Output of a DFT surrogate for known or invented materials.

| formula | symmetry | system | functional | migration barrier E_m [eV] |
|---|---|---|---|---|
| BiCuOTe | P4/nmm, tetragonal | migration of the Cu interstitial, ion charge: 1, path: the easiest | ML-HSE06 on a learned potential's paths | 0.06 |
| PdTaZnGa | F-43m, cubic | migration of the Ga interstitial, path: the easiest | ML-r²SCAN on a learned potential's paths | 0.38 |
| (SF3)(BF4) | Cmc2_1, orthorhombic | migration of the F interstitial, ion charge: 1, path: the easiest | ML-r²SCAN+rVV10 on a learned potential's paths | 0.25 |
| Pt2VO6 | P4_2/mnm, tetragonal | vanadium vacancy migration, ion charge: 2, path: the easiest | ML-r²SCAN on a learned potential's paths | 2.86 |